1. monoclinic VS(PS4) (No. 9), at 300 K: ML-r²SCAN lattice thermal conductivity κ_pure of isotopically pure material 3.1 W/m·K
2. tetragonal ZnV4O9 (No. 108): ML-r2SCAN+U (remark: without LO-TO splitting) maximum zone-center phonon frequency (no LO-TO splitting) 1011 cm⁻¹
3. triclinic PaMn2NbBi2O12 (No. 2): ML-r2SCAN+U mh* 2.3 m_e
4. amorphous SiO2/HfO2 with a mixed-oxide dipole layer (75% Ge, 25% W): ML-r²SCAN (remark: a learned potential made the glass; this method failed a lab check; the HfO2 is largely crystalline) change in threshold voltage -0.16 V